# Estimates from a network trained on simulations for known or invented materials (not calculations)

orthorhombic CdZn4O5 (Cmc2_1) | ML-r2SCAN, without spin-orbit coupling, over all directions | mean electron mass 0.174 m_e
triclinic CaPd2O2(SeO4) (P-1) | ML-r²SCAN | mean electron mass 1.78 m_e
triclinic Y8BiSc7O24 (P-1) | ML-r²SCAN | mean electron mass 3.3 m_e
monoclinic lithium hexafluoroaluminate (Li3AlF6) (C2/m) | ML-r²SCAN | mean electron mass 0.68 m_e
BeGeBr6 (C2/c) | ML-r2SCAN+U+rVV10 | mean electron mass 1.30 m_e
orthorhombic Rb2Tl2PbCl6 (Fmm2) | ML-r2SCAN+rVV10 | mean electron mass 0.59 m_e
hexagonal Ca3Ge(SeO4)2(OH)6·3H2O (P6_3/mmc) | ML-r²SCAN | mean electron mass 0.59 m_e
monoclinic GdNbSiN4 (P2_1/c) | ML-r2SCAN+rVV10 | mean electron mass 1.61 m_e